Surrogate-model predictions

crystal; functional; remark; work of separation W_sep [J m⁻²]
R-3m Ca2PI(10-14) on F-43m Li2AgSb(110); estimated r²SCAN+rVV10; -; 0.7
Pm-3m BaMoO3(100) on I-42d AgInTe2(001); estimated r²SCAN+rVV10; this method failed a lab check: work of separation; 0.91
P-6m2 WN(10-12) on R-3m NaInSe2(10-14); estimated r²SCAN+rVV10; this method failed a lab check: work of separation; 2.21
orthorhombic Y3Ge5(010)/hexagonal Zr3Al3C5(0001) interface; estimated r²SCAN+rVV10; -; 2.02
tetragonal AgAlTe2(103)/cubic CdSe(110) interface; estimated r²SCAN+rVV10; -; 0.41
Pna21 ZnSiN2(100) on Cmc21 Rb2S3(110); estimated r²SCAN+rVV10; -; 0.61
monoclinic HgCdO2(11-1)/cubic BaSnO3(100) interface; estimated r²SCAN+rVV10; -; 1.03
hexagonal Pt2Ge(10-10)/tetragonal CoPt(100) interface; estimated r²SCAN+rVV10; -; 3.56